crystal; symmetry; functional; shear modulus [GPa]
Cr1 Nb5 Ru4; #123; ML-r2SCAN meta-GGA; 76
As1 Sc5 Se4; #87; ML-r2SCAN meta-GGA; 48.4
Ge1 Mg1 Mn3 O2; #129; ML-r2SCAN meta-GGA; 50
Al4 Cu2 Sc3; #12; ML-r2SCAN meta-GGA; 66
Bi8 La4 Pd3; #115; ML-r2SCAN+rVV10; 25.6
B3 Co2 Ni5 Pt6; #6; ML-r2SCAN meta-GGA; 68
Mo2 Na1 Rh9; #123; ML-r2SCAN meta-GGA; 116
B4 Ga18 Gd1 N24 Y1; #1; ML-r2SCAN meta-GGA; 95
La1 Pt9 W1 Y1; #187; ML-r2SCAN meta-GGA; 72
Au1 In4 Sc5; #123; ML-r2SCAN meta-GGA; 37.3
Ag1 Ca2 Cd2 O12 V3; #142; ML-r2SCAN meta-GGA; 38.9
B2 O6 Sr1 V1; #2; ML-r2SCAN+U; 51
Fe1 P2 Se8 Zn2; #14; ML-r2SCAN+U; 13.0
Be1 O1 Sr3 Te3; #129; ML-r2SCAN meta-GGA; 23.1
As4 Bi2 Co6 Mg7 Ni1; #65; ML-r2SCAN meta-GGA; 43.4
Y2In3Si2; R-3m; ML-r2SCAN meta-GGA; 34.8
As1 Na1 Pr4 S16 Si4; #75; ML-r2SCAN meta-GGA; 21.0
Al2 N4 Sr3; #52; ML-r2SCAN+rVV10; 51
N9 Re5 Sc4; #10; ML-r2SCAN meta-GGA; 165
Ag1 Cu2 Ru3 S9; #129; ML-r2SCAN meta-GGA; 50
Ag4 Cu1 Mg7 Y8; #164; ML-r2SCAN meta-GGA; 22.0
Al1 Li3 O3; #1; ML-r2SCAN+rVV10; 56
Mg1 Pd1 Sr4; #216; ML-r2SCAN meta-GGA; 9.8
PbVO3(OH); P-1; ML-r2SCAN+rVV10; 18.5
La6Pt5; C2/m; ML-r2SCAN meta-GGA; 19.3
Bi1 Li2 Pa1 S4 Se1; #115; ML-r2SCAN meta-GGA; 25.0
Be2 Cs1 H1 O8 P2; #2; ML-r2SCAN meta-GGA; 37.7
KScO2; C2/m; ML-r2SCAN meta-GGA; 60
Ba5 Ga1 Zr2; #140; ML-r2SCAN meta-GGA; 9.0
Hf5Si4; Pnma; ML-r2SCAN meta-GGA; 92
Ba2 N1 Sb1 Zn1; #11; ML-r2SCAN+rVV10; 24.7
samarium metaborate; #2; ML-r2SCAN meta-GGA; 45.3